Surrogate-model predictions

Lu(10-11) [P63/mmc]/ThS2(001) [Pnma] junction by ML-predicted r2SCAN+rVV10 (remark: this method failed a lab check: work of separation) -> work of interfacial separation 2.19 J m-2
P4/nmm ZrS(001) on Fm-3m HoS(100) by ML-predicted r2SCAN+rVV10 -> work of interfacial separation 0.84 J m-2
Bi(0001)/Nb2O5(110) interface by ML-predicted r2SCAN+rVV10 (remark: this method failed a lab check: a work of adhesion's change between two substrates) -> work of separation (WoS) 0.4 J m-2
Sm(0001) [P63/mmc]/TiTc(100) [Pm-3m] junction by ML-predicted r2SCAN+rVV10 -> work of interfacial separation 3.95 J m-2
Pm-3m Ti3AlC(110) on P63/mmc Hf(10-11) by ML-predicted r2SCAN+rVV10 -> work of interfacial separation 4.47 J m-2
MgCu2(110) [Fd-3m]/ZrTe5(010) [Cmcm] junction by ML-predicted r2SCAN+rVV10 -> work of interfacial separation 1.25 J m-2
Nb2GaC(0001) [P63/mmc]/V3Si(111) [Pm-3n] junction by ML-predicted r2SCAN+rVV10 -> work of interfacial separation 4.31 J m-2
Nb3Si(100) [P42/n]/Nb3Au(100) [Pm-3n] junction by ML-predicted r2SCAN+rVV10 -> work of interfacial separation 4.83 J m-2
Cd(0001) [P63/mmc]/MgPd(110) [Pm-3m] junction by ML-predicted r2SCAN+rVV10 -> work of interfacial separation 1.75 J m-2
I4/mmm TaNi2(001) on Im-3m Fe(110) by ML-predicted r2SCAN+rVV10 -> work of interfacial separation 4.34 J m-2
BaPd(010) [Cmcm]/YNiSb(100) [F-43m] junction by ML-predicted r2SCAN+rVV10 (remark: this method failed a lab check: work of separation) -> work of interfacial separation 1.37 J m-2
Sr2NBr(10-14) [R-3m]/CdS(110) [F-43m] junction by ML-predicted r2SCAN+rVV10 -> work of interfacial separation 0.89 J m-2